Compound  Symmetry  Case  Theory  Remark  Result
RhSbS3  Pnma  point defect O_Sb, at the chemical potential limit most favorable to the defect  ML-r²SCAN with HSE06 band edges  further charges may be stable  formation energy with Fermi level in mid gap 1.9 eV
a-Sb27Se73 (at.%)  -  -  ML-r²SCAN+rVV10  a learned potential made the glass  formation energy -0.1 eV/atom
KInSe2  I4/mcm  temperature: 300  ML-r²SCAN+rVV10  -  mean lattice thermal conductivity with one isotope of each element at 300 K by the Boltzmann equation in r2SCAN 2.2 W/(m K)
interface of β-(AlxGa1−x)2O3 (x = 0.125) with β-Al1.25In0.25Ga0.5O3, (001) orientation, at the in-plane lattice constant of β-Al1.25Ga0.75O3  -  -  an ML model of a dielectric-dependent hybrid + SOC  this method failed a lab check  hole barrier from the first layer into the second 0.2 eV
Sc4ZnN2Bi  P-6m2  -  ML-DFT (r2SCAN)  -  plasma frequency 3.8 eV
amorphous Ta43Si30In27 oxide  -  -  ML-DFT (r2SCAN)  a learned potential made the glass  static dielectric constant 12
K2CaSiO4(11-1) surface  Cm  -  ML-DFT (r2SCAN)  -  surface energy 0.6 J/m2
Ca16Pd17Nb34  F-43m  Ca vacancy migration, path: the easiest  ML-r²SCAN on a learned potential's paths  -  migration barrier 0.8 eV
GeSe2(010) surface  Ibam  from the bulk band edges  ML-r²SCAN+rVV10  -  ionization energy 5.9 eV
GaAs2  Pnnm  -  ML-DFT (r2SCAN)  -  static permittivity 17
a-TiO2–TeO2 (61 mol% TiO2, 39 mol% TeO2)  -  -  ML-r²SCAN+rVV10  a learned potential made the glass  formation energy -2.4 eV/atom
Tl2ZnH4  Pnma  -  ML-r²SCAN and r²SCAN+rVV10  -  static permittivity 19
Si12H13O9K  P-1  -  ML-hybrid DFT (HSE06)  -  predicted band gap 4.2 eV
Si3C4P  P-43m  -  ML-DFT (r2SCAN)  -  phonon-limited resistivity at 300 K 12 μΩ cm
Ta3Ru on amorphous ZrO2  -  -  ML-DFT (r2SCAN)  a learned potential made the glass  unrelaxed work of separation 3.6 J/m²
NaMnPO4  Pnma  -  ML-r²SCAN+U and HSE06  -  static permittivity 8